{"compound": "BiAlSe₂", "space_group": "R3̄m, no. 166", "method": "ML-r2SCAN", "ρ0λ along the best axis [×10⁻¹⁶ Ω m²]": 20.1}
{"compound": "HfTaB8C", "space_group": "C2", "method": "ML-r2SCAN", "ρ0λ along the best axis [×10⁻¹⁶ Ω m²]": 13.0}
{"compound": "Al₅S", "space_group": "Cm, no. 8", "method": "ML-r2SCAN", "ρ0λ along the best axis [×10⁻¹⁶ Ω m²]": 9.5}
{"compound": "Sc₂Ti₃Ge₄", "space_group": "P2₁/c, no. 14", "method": "ML-r2SCAN", "ρ0λ along the best axis [×10⁻¹⁶ Ω m²]": 21.5}
{"compound": "NbNiTe₅", "space_group": "Cmcm, no. 63", "method": "ML-r²SCAN+rVV10", "ρ0λ along the best axis [×10⁻¹⁶ Ω m²]": 19.8}
{"compound": "SrY₂LaCu", "space_group": "P4/mmm, no. 123", "method": "ML-r2SCAN", "ρ0λ along the best axis [×10⁻¹⁶ Ω m²]": 21.3}
{"compound": "RhBi", "space_group": "P4/nmm, no. 129", "method": "ML-r2SCAN", "ρ0λ along the best axis [×10⁻¹⁶ Ω m²]": 15.3}
{"compound": "TmFe₄Co₂", "space_group": "Pnnm, no. 58", "method": "ML-r2SCAN", "ρ0λ along the best axis [×10⁻¹⁶ Ω m²]": 13.1}
{"compound": "GdMgAs₄Ir₆", "space_group": "P6̄m2, no. 187", "method": "ML-r2SCAN", "ρ0λ along the best axis [×10⁻¹⁶ Ω m²]": 19.6}
{"compound": "CaSrMg₂Ge₂", "space_group": "P4mm, no. 99", "method": "ML-r2SCAN", "ρ0λ along the best axis [×10⁻¹⁶ Ω m²]": 311}
{"compound": "YNi₂Ge₃", "space_group": "Cmcm, no. 63", "method": "ML-r2SCAN", "ρ0λ along the best axis [×10⁻¹⁶ Ω m²]": 15.0}
{"compound": "Ba2ZnPdO6", "space_group": "C2/m", "method": "ML-r²SCAN+U", "ρ0λ along the best axis [×10⁻¹⁶ Ω m²]": 42.6}
{"compound": "PtNi₃Pd₄", "space_group": "C2/m, no. 12", "method": "ML-r2SCAN", "ρ0λ along the best axis [×10⁻¹⁶ Ω m²]": 7.9}
{"compound": "La₅V₂SiS₇", "space_group": "C2/m, no. 12", "method": "ML-r2SCAN", "ρ0λ along the best axis [×10⁻¹⁶ Ω m²]": 41.0}
{"compound": "Mg₄AlP", "space_group": "Cmmm, no. 65", "method": "ML-r2SCAN", "ρ0λ along the best axis [×10⁻¹⁶ Ω m²]": 22.4}
{"compound": "Sc₃OsC₄", "space_group": "C2/m, no. 12", "method": "ML-r2SCAN", "ρ0λ along the best axis [×10⁻¹⁶ Ω m²]": 15.9}
{"compound": "Ce4N2S3", "space_group": "C2/c", "method": "ML-r2SCAN", "ρ0λ along the best axis [×10⁻¹⁶ Ω m²]": 165}
{"compound": "CaTiCu2Si2", "space_group": "P-3m1", "method": "ML-r2SCAN", "ρ0λ along the best axis [×10⁻¹⁶ Ω m²]": 21.1}
{"compound": "Ce4Y3ScTe8", "space_group": "R-3m", "method": "ML-r²SCAN+rVV10", "ρ0λ along the best axis [×10⁻¹⁶ Ω m²]": 18.2}
{"compound": "Pd₇GeAs₂", "space_group": "I4/mmm, no. 139", "method": "ML-r2SCAN", "ρ0λ along the best axis [×10⁻¹⁶ Ω m²]": 14.0}
{"compound": "YCr₄Cu₈", "space_group": "I4/mmm, no. 139", "method": "ML-r2SCAN", "ρ0λ along the best axis [×10⁻¹⁶ Ω m²]": 20.6}
{"compound": "LaFeBN", "space_group": "P4/nmm", "method": "ML-r2SCAN", "ρ0λ along the best axis [×10⁻¹⁶ Ω m²]": 19.2}
{"compound": "Zr₇Fe₃Co₄Pt₂Au₆", "space_group": "P1, no. 1", "method": "ML-r2SCAN", "ρ0λ along the best axis [×10⁻¹⁶ Ω m²]": 21.6}
{"compound": "SrNi2AsP", "space_group": "I4mm", "method": "ML-r2SCAN", "ρ0λ along the best axis [×10⁻¹⁶ Ω m²]": 9.1}
{"compound": "Mg₃Ir₄Ge", "space_group": "P4/mmm, no. 123", "method": "ML-r2SCAN", "ρ0λ along the best axis [×10⁻¹⁶ Ω m²]": 10.6}
{"compound": "YNi5As2", "space_group": "Immm", "method": "ML-r2SCAN", "ρ0λ along the best axis [×10⁻¹⁶ Ω m²]": 12.8}
{"compound": "La₆Co₂Sn", "space_group": "Immm, no. 71", "method": "ML-r2SCAN", "ρ0λ along the best axis [×10⁻¹⁶ Ω m²]": 30.9}
{"compound": "Ce₂PrTi₃Rh₃C₁₈", "space_group": "C2/m, no. 12", "method": "ML-r2SCAN", "ρ0λ along the best axis [×10⁻¹⁶ Ω m²]": 43.8}
{"compound": "CrPdSe₄", "space_group": "P2/m, no. 10", "method": "ML-r²SCAN+rVV10", "ρ0λ along the best axis [×10⁻¹⁶ Ω m²]": 20.6}
{"compound": "Y2AgAl3", "space_group": "P63/mmc", "method": "ML-r2SCAN", "ρ0λ along the best axis [×10⁻¹⁶ Ω m²]": 14.5}
{"compound": "Co3S4", "space_group": "C2/m", "method": "ML-r2SCAN", "ρ0λ along the best axis [×10⁻¹⁶ Ω m²]": 107}
{"compound": "GdNiTl", "space_group": "P6̄2m, no. 189", "method": "ML-r2SCAN", "ρ0λ along the best axis [×10⁻¹⁶ Ω m²]": 11.3}